Crystal; Theory; Interfacial energy γ [J/m^2]
Sb/BAs(001) metal-semiconductor junction; ML-DFT-r2SCAN; 0.6
PtZn/GaN(10-10) metal-semiconductor junction; ML-DFT-r2SCAN; 1.7
Ti2N on GaN(000-1); ML-DFT-r2SCAN; 0.0
YPt2/AlN(0001) metal-semiconductor junction; ML-DFT-r2SCAN; 1.6
VRh/ZnSe(001) metal-semiconductor junction; ML-DFT-r2SCAN; 0.9
VRh on InGaAs2(110); ML-DFT-r2SCAN; 0.5
ScSb on GaSb(001); ML-DFT-r2SCAN; 0.6
Pd2B/CdZnTe2(001) metal-semiconductor junction; ML-DFT-r2SCAN; 0.6
HfC/Ge(001) metal-semiconductor junction; ML-DFT-r2SCAN; 1.1
Sr/AlGaAs2(001) metal-semiconductor junction; ML-DFT-r2SCAN; -2.3
ScNi/diamond(110) metal-semiconductor junction; ML-DFT-r2SCAN; 2.9
Cr3Si on α-Ga2O3(11-20); ML-DFT-r2SCAN; 0.4